Machine-learning estimates for known or invented materials.

Zn0.1875Mg0.8125Se/In0.1875Al0.8125As0.5Sb0.5 on InP(001) | ML-HSE06 with spin–orbit coupling (remark: this method failed a lab check) | electron barrier from Zn₀.₁₈₇₅Mg₀.₈₁₂₅Se into In₀.₁₈₇₅Al₀.₈₁₂₅As₀.₅Sb₀.₅: 0.22 eV
SiGe (Ge content 62.5%)/Si on a (001) Si₀.₇₅Ge₀.₂₅ substrate | ML-HSE06 with spin–orbit coupling (remark: this method failed a lab check) | electron barrier from Si₀.₃₇₅Ge₀.₆₂₅ into Si: -0.39 eV
In₀.₅Al₀.₀₆₂₅Ga₀.₄₃₇₅As/Al₀.₆₂₅Ga₀.₃₇₅As₀.₇₅Sb₀.₂₅ on a (001) InP substrate | ML-HSE06 with spin–orbit coupling (remark: this method failed a lab check) | electron barrier from In₀.₅Al₀.₀₆₂₅Ga₀.₄₃₇₅As into Al₀.₆₂₅Ga₀.₃₇₅As₀.₇₅Sb₀.₂₅: 0.79 eV
Si/SiGe (Ge content 93.75%) on a (001) Si₀.₈₇₅Ge₀.₁₂₅ substrate | ML-HSE06 with spin–orbit coupling (remark: this method failed a lab check) | electron barrier from Si into Si₀.₀₆₂₅Ge₀.₉₃₇₅: 0.44 eV
InAs/AlAsSb (Sb content 93.75%) on a (001) InP substrate | ML-HSE06 with spin–orbit coupling (remark: this method failed a lab check) | electron barrier from InAs into AlAs₀.₀₆₂₅Sb₀.₉₃₇₅: 1.06 eV
In₀.₈₇₅Al₀.₁₂₅As₀.₅P₀.₅/MgSSe (Se content 68.75%) on a (001) GaSb substrate | ML-HSE06 with spin–orbit coupling (remark: this method failed a lab check) | electron barrier from In₀.₈₇₅Al₀.₁₂₅As₀.₅P₀.₅ into MgS₀.₃₁₂₅Se₀.₆₈₇₅: 0.96 eV
GaAs/SiGe (Ge content 3.125%) on a (001) In₀.₂₅Al₀.₇₅As substrate | ML-HSE06 with spin–orbit coupling (remark: this method failed a lab check) | electron barrier from GaAs into Si₀.₉₆₈₇₅Ge₀.₀₃₁₂₅: -0.54 eV
GaAs0.9375Sb0.0625/In0.8125Al0.1875As0.75P0.25 on InP(001) | ML-HSE06 with spin–orbit coupling (remark: this method failed a lab check) | electron barrier from GaAs₀.₉₃₇₅Sb₀.₀₆₂₅ into In₀.₈₁₂₅Al₀.₁₈₇₅As₀.₇₅P₀.₂₅: 0.03 eV